Machine-learning estimates, not calculations

ML-predicted r2SCAN run on LaAlO3 (R-3c), -1 state of N on interstitial sites, rhombohedral finished: diffusion barrier = 1.29 eV
surrogate HSE06 run on hafnon, HfSiO4, Ag interstitial in charge state +2 finished: migration barrier = 0.28 eV
estimated HSE06 run on wurtzite AlN (P63mc), substitutional As on the N site immediately neighbouring a single K interstitial finished: binding energy of the -1 complex = 0.73 eV
ML-predicted HSE06 run on zinc-blende GaAs, complex of a single Ta atom replacing Ga and interstitial H at nearest-neighbour separation (remark: shallow levels aren't counted) finished: thermodynamic 0/-1 level above the valence band = 1.29 eV
ML-predicted HSE06 run on alpha-Al2O3 (R-3c), complex of the Cr_i defect and an extra Cu atom between lattice sites at nearest-neighbour separation finished: binding energy (positive if they attract) (Fermi level at mid-gap) = 0.09 eV
ML-predicted r2SCAN run on SiC (P63mc), Cu migration by the vacancy mechanism, 4H, on C's site, paired with a vacancy of C, charge +1 finished: rate-limiting migration barrier = 4.14 eV
ML-HSE06 run on monoclinic HfO2, single Ta atom replacing Hf paired with Sc at a site normally held by Hf at nearest-neighbour distance (remark: shallow levels aren't counted) finished: ε(0/-1) referenced to the valence band edge = 4.79 eV
ML-predicted HSE06 run on HfZrO4 (Pc), first-neighbour pair formed by one W atom in place of a host Hf atom and a single K interstitial, an ordered alloy finished: energy released by the reaction W_Hf(-4) + K_i(-1) → W_Hf–K_i(-5) = 1.26 eV